At the ML-r2SCAN level, a (100) slab of Ni9CuZn2 (No. 123) shows an adsorption energy of O by r2SCAN of -0.37 eV.
At the ML-RPBE level, a (001) slab of Cr2CoPt2 (No. 139) shows an adsorption energy of CO by RPBE of -0.90 eV.
At the ML model of the study of adsorption in HSE06 (starting from r²SCAN's structures) level, the (001) surface of Sc2WO6 (P212121) shows an adsorption energy of F by HSE06 of 0.87 eV.
According to ML-RPBE, the (101) surface of Na4La2S (I4/mmm) has an adsorption energy of H by RPBE of -0.51 eV.
At the ML-RPBE level, a (111) slab of Ti5SnSb2 (No. 140) shows an adsorption energy of O by RPBE of -3.03 eV.
At the ML model of the study of adsorption in HSE06+D4 (starting from r²SCAN+rVV10's structures) level, the (100) surface of MnIr2S4 (C2/m) shows an adsorption energy of S by HSE06+D4 of -0.86 eV.
According to ML-RPBE, a (011) slab of Ni3AuSi4 (No. 6) has an adsorption energy of S by RPBE of -0.85 eV.
At the ML-BEEF-vdW, on RPBE's structures level, the (11-21) surface of Zr6FeAu2 (P-62m) shows an adsorption energy of H by BEEF-vdW of -1.00 eV.